monoclinic TlCoHfS$_3$ in P2$_1$/m by ML-r2SCAN+rVV10 shifted to the HSE06 gap → birefringence at long wavelengths 0.31
hexagonal SrCa$_2$WN$_4$ in P6$_3$/mmc by ML-r2SCAN shifted to the HSE06 gap → birefringence at long wavelengths 0.062
orthorhombic LiYTi$_2$O$_6$ in Pmc2$_1$ by ML-r2SCAN shifted to the HSE06 gap → birefringence at long wavelengths 0.081
orthorhombic NaLiThSe$_3$ in Cmcm by ML-r2SCAN+rVV10 shifted to the HSE06 gap → birefringence at long wavelengths 0.136
C11H12I2N2OS2 in P-1 by ML-r2SCAN+rVV10 shifted to the HSE06 gap → birefringence at long wavelengths 0.48
monoclinic Zn$_7$H$_8$O$_2$S in P2$_1$/c by ML-r2SCAN+rVV10 shifted to the HSE06 gap → birefringence at long wavelengths 0.051
Ho2(SO4)3 in P6/mmm by ML-r2SCAN shifted to the HSE06 gap + spin-orbit coupling → birefringence at long wavelengths 0.0080
triclinic K$_2$U$_3$S$_4$O$_{18}$ in P$\bar{1}$ by ML-r2SCAN shifted to the HSE06 gap → birefringence at long wavelengths 0.051
monoclinic MgN$_2$Se$_2$ in C2/m by ML-r2SCAN+rVV10 shifted to the HSE06 gap → birefringence at long wavelengths 0.61
tetragonal Na$_7$NbN$_4$ in P4$_2$/nmc by ML-r2SCAN shifted to the HSE06 gap → birefringence at long wavelengths 0.031
tetragonal ZnIn$_2$Po$_4$ in I$\bar{4}$2m by ML-r2SCAN+rVV10 shifted to the HSE06 gap → birefringence at long wavelengths 0.096
orthorhombic BaFe$_2$SnSe$_4$ in I222 by ML-r2SCAN+rVV10 shifted to the HSE06 gap → birefringence at long wavelengths 0.33